Approximate values from a learned model for materials that may not exist:

| compound | symmetry | method | unscreened plasma frequency [eV] |
|---|---|---|---|
| AcLa7Sc5Se | Pmma, no. 51 | ML-r2SCAN+rVV10 | 1.9 |
| CuRePt | P4/nmm, no. 129 | ML-DFT-r2SCAN | 5.4 |
| Te3AgIn2 | P4/mmm, no. 123 | ML-DFT-r2SCAN | 4.4 |
| ordered K0.5Rb0.5Ta2S4 | Pm-3n, no. 223 | ML-DFT-r2SCAN | 2.1 |
| La3SbO2 | Cmmm | ML-r2SCAN+rVV10 | 3.0 |
| IrPt3Zn4 | P4/mmm, no. 123 | ML-DFT-r2SCAN | 6.2 |
| Y2Au4Ga5 | P-421m, no. 113 | ML-DFT-r2SCAN | 4.1 |
| BaInPb | Pnma, no. 62 | ML-DFT-r2SCAN | 2.7 |